Estimates from a network trained on simulations for possibly hypothetical materials (not first-principles results).

With ML-DFT (r2SCAN), we obtain for GeRhAl (P6̄2c, #190) a lowest plasma frequency of 3.0 eV.
With ML-DFT (r2SCAN), we obtain for Nb₂Ti₂C₃ (C2/m, #12) a lowest plasma frequency of 2.8 eV.
With ML-DFT (r2SCAN), we obtain for GaCuNi₅Pd₅ (P4₂nm, #102) a lowest plasma frequency of 4.4 eV.
With ML-DFT (r2SCAN), we obtain for ordered Ta₄Al₀.₆In₀.₄TeN₂ (P6̄m2, #187) a lowest plasma frequency of 1.1 eV.